Calculated results with some random noise added

[approximate HSE06] zincblende BAs, nearest-neighbor Be_B–Be_B pair: binding energy (positive if they attract) (Be_B(-1) + Be_B(-1) + h⁺ → Be_B–Be_B(-1)) = 0.22 eV